According to ML-r2SCAN+rVV10, Ca2SBr2 (Pnma) has a formation energy of -2.30 eV per atom.